Task: estimate the ML-r²SCAN+rVV10 with HSE06 band edges result for Fd-3m Ge(111) on I41/amd VBO4(110), fit 2.
Answer: E<sub>v</sub>(Ge) - E<sub>v</sub>(VBO<sub>4</sub>) 2.55 eV

Q: What does ML-r²SCAN+rVV10 with HSE06 band edges give for K<sub>2</sub>Te (111) [Fm-3m] on top of Ag<sub>2</sub>ZnSiO<sub>4</sub> (010) [Pc]?
A: The E<sub>v</sub>(K<sub>2</sub>Te) - E<sub>v</sub>(Ag<sub>2</sub>ZnSiO<sub>4</sub>) is 0.89 eV.

Task: estimate the ML-r²SCAN+rVV10 with HSE06 band edges result for Na<sub>2</sub>HgO<sub>2</sub> (110) [I4/mmm] on top of La<sub>2</sub>TiO<sub>5</sub> (001) [Pnma].
Answer: E<sub>v</sub>(Na<sub>2</sub>HgO<sub>2</sub>) - E<sub>v</sub>(La<sub>2</sub>TiO<sub>5</sub>) 0.07 eV

Task: estimate the ML-r²SCAN+rVV10 with HSE06 band edges result for Bi<sub>2</sub>TeO<sub>5</sub> (100) [Aem2] on top of Ca<sub>4</sub>Al<sub>6</sub>O<sub>13</sub> (100) [I-43m].
Answer: E<sub>v</sub>(Bi<sub>2</sub>TeO<sub>5</sub>) - E<sub>v</sub>(Ca<sub>4</sub>Al<sub>6</sub>O<sub>13</sub>) 0.78 eV

Q: What does ML-r²SCAN+rVV10 with HSE06 band edges give for Si (111) [Fd-3m] on top of Ge<sub>2</sub>As<sub>2</sub>Te<sub>5</sub> (0001) [P-3m1]?
A: The E<sub>v</sub>(Si) - E<sub>v</sub>(Ge<sub>2</sub>As<sub>2</sub>Te<sub>5</sub>) is -0.25 eV.

Q: What does ML-r²SCAN+rVV10 with HSE06 band edges give for SnSe<sub>2</sub> (0001) [P-3m1] on top of Fe<sub>2</sub>O<sub>3</sub> (10-11) [R-3c]?
A: The E<sub>v</sub>(SnSe<sub>2</sub>) - E<sub>v</sub>(Fe<sub>2</sub>O<sub>3</sub>) is 0.63 eV.

Task: estimate the ML-r²SCAN+rVV10 with HSE06 band edges result for SrMg<sub>2</sub>Bi<sub>2</sub> (0001) [P-3m1] on top of BaTiO<sub>3</sub> (100) [P4mm].
Answer: E<sub>v</sub>(SrMg<sub>2</sub>Bi<sub>2</sub>) - E<sub>v</sub>(BaTiO<sub>3</sub>) 3.81 eV

Task: estimate the ML-r²SCAN+rVV10 with HSE06 band edges result for InSe (0001) [P6<sub>3</sub>/mmc] on top of AgScO<sub>2</sub> (01-12) [R-3m].
Answer: E<sub>v</sub>(InSe) - E<sub>v</sub>(AgScO<sub>2</sub>) 0.27 eV

Q: What does ML-r²SCAN+rVV10 with HSE06 band edges give for Cu<sub>3</sub>TaSe<sub>4</sub> (100) [P-43m] on top of GeAsSe (001) [Pnna]?
A: The E<sub>v</sub>(Cu<sub>3</sub>TaSe<sub>4</sub>) - E<sub>v</sub>(GeAsSe) is 0.90 eV.

Q: What does ML-r²SCAN+rVV10 with HSE06 band edges give for R-3c AlF3(01-12) on I41/a CaZnF4(001)?
A: The E<sub>v</sub>(AlF<sub>3</sub>) - E<sub>v</sub>(CaZnF<sub>4</sub>) is -0.65 eV.

Q: What does ML-r²SCAN+rVV10 with HSE06 band edges give for CsPbCl<sub>3</sub> (110) [Pm-3m] on top of Ba<sub>2</sub>SnO<sub>4</sub> (001) [I4/mmm], lattice match 2?
A: The E<sub>v</sub>(CsPbCl<sub>3</sub>) - E<sub>v</sub>(Ba<sub>2</sub>SnO<sub>4</sub>) is 1.32 eV.

Task: estimate the ML-r²SCAN+rVV10 with HSE06 band edges result for PbSe (100) [Fm-3m] on top of Li<sub>3</sub>NbO<sub>4</sub> (100) [I-43m].
Answer: E<sub>v</sub>(PbSe) - E<sub>v</sub>(Li<sub>3</sub>NbO<sub>4</sub>) 3.20 eV

Q: What does ML-r²SCAN+rVV10 with HSE06 band edges give for CdAs<sub>2</sub> (100) [I4<sub>1</sub>22] on top of ZnPtF<sub>6</sub> (01-12) [R-3]?
A: The E<sub>v</sub>(CdAs<sub>2</sub>) - E<sub>v</sub>(ZnPtF<sub>6</sub>) is 3.21 eV.

Q: What does ML-r²SCAN+rVV10 with HSE06 band edges give for MgTa<sub>2</sub>O<sub>6</sub> (100) [P4<sub>2</sub>/mnm] on top of NaErS<sub>2</sub> (0001) [R-3m] (remark: 4f levels left out)?
A: The E<sub>v</sub>(MgTa<sub>2</sub>O<sub>6</sub>) - E<sub>v</sub>(NaErS<sub>2</sub>) is -3.98 eV.

Task: estimate the ML-r²SCAN+rVV10 with HSE06 band edges result for NaCl (100) [Fm-3m] on top of CaZnF<sub>4</sub> (001) [I4<sub>1</sub>/a].
Answer: E<sub>v</sub>(NaCl) - E<sub>v</sub>(CaZnF<sub>4</sub>) 2.01 eV

Task: estimate the ML-r²SCAN+rVV10 with HSE06 band edges result for TiO<sub>2</sub> (112) [I4<sub>1</sub>/amd] on top of LaSF (001) [P4/nmm].
Answer: E<sub>v</sub>(TiO<sub>2</sub>) - E<sub>v</sub>(LaSF) -1.45 eV

Q: What does ML-r²SCAN+rVV10 with HSE06 band edges give for TlSbTe<sub>2</sub> (0001) [R-3m] on top of WS<sub>2</sub> (0001) [P6<sub>3</sub>/mmc]?
A: The E<sub>v</sub>(TlSbTe<sub>2</sub>) - E<sub>v</sub>(WS<sub>2</sub>) is 1.21 eV.

Q: What does ML-r²SCAN+rVV10 with HSE06 band edges give for CaCd<sub>2</sub>As<sub>2</sub> (0001) [P-3m1] on top of Ge (100) [Fd-3m]?
A: The E<sub>v</sub>(CaCd<sub>2</sub>As<sub>2</sub>) - E<sub>v</sub>(Ge) is -0.35 eV.

Task: estimate the ML-r²SCAN+rVV10 with HSE06 band edges result for BiCuS<sub>2</sub> (001) [Pnma] on top of BN (0001) [P6<sub>3</sub>/mmc].
Answer: E<sub>v</sub>(BiCuS<sub>2</sub>) - E<sub>v</sub>(BN) 0.69 eV

Task: estimate the ML-r²SCAN+rVV10 with HSE06 band edges result for I41/amd TbAsO4(100) on Ibam SiS2(010), fit 4 (remark: 4f levels left out).
Answer: E<sub>v</sub>(TbAsO<sub>4</sub>) - E<sub>v</sub>(SiS<sub>2</sub>) -1.96 eV

Task: estimate the ML-r²SCAN+rVV10 with HSE06 band edges result for HfSe<sub>2</sub> (0001) [P-3m1] on top of ZnAl<sub>2</sub>Te<sub>4</sub> (100) [I-4].
Answer: E<sub>v</sub>(HfSe<sub>2</sub>) - E<sub>v</sub>(ZnAl<sub>2</sub>Te<sub>4</sub>) 0.50 eV

Q: What does ML-r²SCAN+rVV10 with HSE06 band edges give for ZrOS (110) [P2<sub>1</sub>3] on top of Sc<sub>2</sub>Se<sub>3</sub> (001) [Fddd]?
A: The E<sub>v</sub>(ZrOS) - E<sub>v</sub>(Sc<sub>2</sub>Se<sub>3</sub>) is -1.42 eV.

Q: What does ML-r²SCAN+rVV10 with HSE06 band edges give for BeTe (100) [F-43m] on top of CuAlTe<sub>2</sub> (110) [I-42d]?
A: The E<sub>v</sub>(BeTe) - E<sub>v</sub>(CuAlTe<sub>2</sub>) is -0.06 eV.

Q: What does ML-r²SCAN+rVV10 with HSE06 band edges give for Nd<sub>2</sub>O<sub>2</sub>Se (01-11) [P-3m1] on top of Ta<sub>3</sub>N<sub>5</sub> (110) [Cmcm] (remark: 4f levels left out)?
A: The E<sub>v</sub>(Nd<sub>2</sub>O<sub>2</sub>Se) - E<sub>v</sub>(Ta<sub>3</sub>N<sub>5</sub>) is 0.26 eV.

Task: estimate the ML-r²SCAN+rVV10 with HSE06 band edges result for SiC (110) [F-43m] on top of GaS (0001) [P6<sub>3</sub>/mmc].
Answer: E<sub>v</sub>(SiC) - E<sub>v</sub>(GaS) -0.27 eV

Q: What does ML-r²SCAN+rVV10 with HSE06 band edges give for Fm-3m CaS(100) on Pmna PdP2O6(210)?
A: The E<sub>v</sub>(CaS) - E<sub>v</sub>(PdP<sub>2</sub>O<sub>6</sub>) is 1.08 eV.

Task: estimate the ML-r²SCAN+rVV10 with HSE06 band edges result for MgI<sub>2</sub> (01-11) [P-3m1] on top of SnF<sub>4</sub> (001) [I4/mmm].
Answer: E<sub>v</sub>(MgI<sub>2</sub>) - E<sub>v</sub>(SnF<sub>4</sub>) 5.13 eV

Q: What does ML-r²SCAN+rVV10 with HSE06 band edges give for P4/nmm BaZrN2(001) on Fm-3m BaSe(100)?
A: The E<sub>v</sub>(BaZrN<sub>2</sub>) - E<sub>v</sub>(BaSe) is 0.88 eV.

Q: What does ML-r²SCAN+rVV10 with HSE06 band edges give for DyNiSb (100) [F-43m] on top of SiC (110) [F-43m] (remark: 4f levels left out)?
A: The E<sub>v</sub>(DyNiSb) - E<sub>v</sub>(SiC) is 1.46 eV.

Task: estimate the ML-r²SCAN+rVV10 with HSE06 band edges result for Zn<sub>2</sub>SnO<sub>4</sub> (010) [Imma] [spinel (110)] on top of CdZnTe<sub>2</sub> (100) [P-4m2] [zincblende (110)].
Answer: E<sub>v</sub>(Zn<sub>2</sub>SnO<sub>4</sub>) - E<sub>v</sub>(CdZnTe<sub>2</sub>) -2.07 eV

Q: What does ML-r²SCAN+rVV10 with HSE06 band edges give for TiO<sub>2</sub> (112) [I4<sub>1</sub>/amd] on top of TiO<sub>2</sub> (101) [I4<sub>1</sub>/amd]?
A: The E<sub>v</sub>(film) - E<sub>v</sub>(substrate) is 0.13 eV.

Task: estimate the ML-r²SCAN+rVV10 with HSE06 band edges result for R-3m Bi2Se3(0001) on P2/c ZnWO4(010).
Answer: E<sub>v</sub>(Bi<sub>2</sub>Se<sub>3</sub>) - E<sub>v</sub>(ZnWO<sub>4</sub>) 2.00 eV